interface of SrHf0.5Ti0.5O3 with SrSn0.5Ge0.5O3 on KTaO3(001) by an ML model of a dielectric-dependent hybrid with spin–orbit coupling (remark: this method failed a lab check) => VBO (SrHf0.5Ti0.5O3 relative to SrSn0.5Ge0.5O3) 0.08 eV
interface of LaAl0.5Sc0.5O3 with Ba0.5Sr0.5Hf0.75Ti0.25O3 on NdAlS3(001) by an ML model of a dielectric-dependent hybrid with spin–orbit coupling (remark: this method failed a lab check) => VBO (LaAl0.5Sc0.5O3 relative to Ba0.5Sr0.5Hf0.75Ti0.25O3) 0.21 eV
interface of SrZr0.5Ti0.5O3 with SrHfO3 on BiScO3(001) by an ML model of a dielectric-dependent hybrid with spin–orbit coupling (remark: this method failed a lab check) => VBO (SrZr0.5Ti0.5O3 relative to SrHfO3) 0.36 eV
KTaO3/BaGeO3 on La0.5Bi0.5LuO3(001) by an ML model of a dielectric-dependent hybrid with spin–orbit coupling (remark: this method failed a lab check) => VBO (KTaO3 relative to BaGeO3) -0.19 eV
interface of LaAl0.75Lu0.25O3 with BiInO3 on KTaO3(001) by an ML model of a dielectric-dependent hybrid with spin–orbit coupling (remark: this method failed a lab check) => VBO (LaAl0.75Lu0.25O3 relative to BiInO3) -0.67 eV
interface of β-Al1.25In0.25Ga0.5O3 with β-Al0.5In0.25Ga1.25O3 on β-Ga2O3(010) by an ML model of a dielectric-dependent hybrid with spin–orbit coupling (remark: this method failed a lab check) => VBO (β-Al1.25In0.25Ga0.5O3 relative to β-Al0.5In0.25Ga1.25O3) -0.24 eV
interface of NaSbO3 with BaSnO3 on LaGaO3(001) by an ML model of a dielectric-dependent hybrid with spin–orbit coupling (remark: this method failed a lab check) => VBO (NaSbO3 relative to BaSnO3) -0.30 eV
interface of β-Al0.25In0.5Ga1.25O3 with β-Al1.5In0.25Ga0.25O3 on β-Ga2O3(001) by an ML model of a dielectric-dependent hybrid with spin–orbit coupling (remark: this method failed a lab check) => VBO (β-Al0.25In0.5Ga1.25O3 relative to β-Al1.5In0.25Ga0.25O3) 0.48 eV
interface of Ba0.5Sr0.5HfO3 with CaSnO3 on LaLu0.75Y0.25O3(001) by an ML model of a dielectric-dependent hybrid with spin–orbit coupling (remark: this method failed a lab check) => VBO (Ba0.5Sr0.5HfO3 relative to CaSnO3) 0.16 eV
interface of β-Al1.25In0.25Ga0.5O3 with β-Al1.5In0.5O3 on β-Al1.5In0.25Ga0.25O3(−201) by an ML model of a dielectric-dependent hybrid with spin–orbit coupling (remark: this method failed a lab check) => VBO (β-Al1.25In0.25Ga0.5O3 relative to β-Al1.5In0.5O3) -0.11 eV
interface of SrSnO3 with La0.5Y0.5GaO3 on BaSn0.25Ti0.75O3(001) by an ML model of a dielectric-dependent hybrid with spin–orbit coupling (remark: this method failed a lab check) => VBO (SrSnO3 relative to La0.5Y0.5GaO3) -0.64 eV
interface of β-Ga2O3 with β-Al1.5In0.5O3 on β-Al0.25Ga1.75O3(−201) by an ML model of a dielectric-dependent hybrid with spin–orbit coupling (remark: this method failed a lab check) => VBO (β-Ga2O3 relative to β-Al1.5In0.5O3) 0.03 eV
interface of KNbO3 with BiScO3 on GdScO3(001) by an ML model of a dielectric-dependent hybrid with spin–orbit coupling (remark: this method failed a lab check) => VBO (KNbO3 relative to BiScO3) -0.72 eV
interface of K0.5Ag0.5Nb0.75Sb0.25O3 with PbHfO3 on NdScO3(001) by an ML model of a dielectric-dependent hybrid with spin–orbit coupling (remark: this method failed a lab check) => VBO (K0.5Ag0.5Nb0.75Sb0.25O3 relative to PbHfO3) -0.73 eV
interface of SrSnO3 with NaNbO3 on LaScO3(001) by an ML model of a dielectric-dependent hybrid with spin–orbit coupling (remark: this method failed a lab check) => VBO (SrSnO3 relative to NaNbO3) -0.75 eV
interface of Ca0.5Pb0.5SnO3 with PbTiO3 on BiAl0.75Lu0.25O3(001) by an ML model of a dielectric-dependent hybrid with spin–orbit coupling (remark: this method failed a lab check) => VBO (Ca0.5Pb0.5SnO3 relative to PbTiO3) -0.33 eV